Q: What does ML-r2SCAN+rVV10 with HSE06 band edges give for a Rh(001) coating on scheelite-type LiYF<sub>4</sub>(112)?
A: The n-SBH is 4.52 eV.

Q: What does ML-DD-RSH-CAM with spin-orbit coupling give for Br1 Cd6 H1 O1 S5 (P2<sub>1</sub>/m)?
A: The estimated bandgap is 2.92 eV.